Ru3Te8 (R-3) by ML-r²SCAN → d ln M/d ln V 4.31
GaCrF6 (R-3) by ML-r2SCAN+U → d ln M/d ln V 0.02
VKRb2F6 (#166) by ML-r2SCAN+U → d ln M/d ln V 0.01
NiSrSbO6 (#5) by ML-r2SCAN+U → d ln M/d ln V 0.58
Fe7Sc4Si6 (#229) by ML-r²SCAN → d ln M/d ln V 1.50
Na4MnO3 (P-1) by ML-r2SCAN+U → d ln M/d ln V 0.06
PtPd2Fe5 (#139) by ML-r²SCAN → d ln M/d ln V 0.37
Mn2ZnF9 (#5) by ML-r2SCAN+U → d ln M/d ln V 0.06
Hf2Cr6B2Ir9Pt3 (#164) by ML-r²SCAN → d ln M/d ln V 1.35
Ca2SnIrO6 (C2/c) by ML-r²SCAN → d ln M/d ln V 0.20
SnMn3Sb (#12) by ML-r²SCAN → d ln M/d ln V 0.68
Ir3Ni6Ga2ZnO15 (#107) by ML-r2SCAN+U → d ln M/d ln V 0.40
AlNiF6 (#148) by ML-r2SCAN+U → d ln M/d ln V 0.05
Ce2Hf3O9 (P-1) by ML-r2SCAN+U → d ln M/d ln V 0.13
Ca2NiCoGe4O12 (C2) by ML-r2SCAN+U → d ln M/d ln V 0.01
Cu3Ga2Mn3O6 (#47) by ML-r²SCAN → d ln M/d ln V 0.23
Mn2MgSr3O7 (#25) by ML-r2SCAN+U → d ln M/d ln V 0.24
IrZnAl6 (#38) by ML-r²SCAN → d ln M/d ln V 1.33
In3CuRh2 (P4/mmm) by ML-r²SCAN → d ln M/d ln V 3.33
In7Cr3Ge4 (#223) by ML-r²SCAN → d ln M/d ln V 1.23
Mn2V2CoO8 (C2/m) by ML-r2SCAN+U → d ln M/d ln V 0.10
Y4Co4Mg (C2/m) by ML-r²SCAN → d ln M/d ln V 1.47
MnNa2I8 (#12) by ML-r2SCAN+U → d ln M/d ln V 0.16
RuNiSr2O6 (#225) by ML-r2SCAN+U → d ln M/d ln V 0.00